Estimates from a network trained on simulations for real and hypothetical materials:

| compound | space group | theory | result |
|---|---|---|---|
| zirconium vanadium nitride Zr₄VN | Cmc2₁ | ML-DFT-r2SCAN | magnetization 0.002 T |
| ordered ZnTe₀.₅Se₀.₅ | R3m | ML-r2SCAN+rVV10 and r2SCAN | Fröhlich α (holes) 0.61 |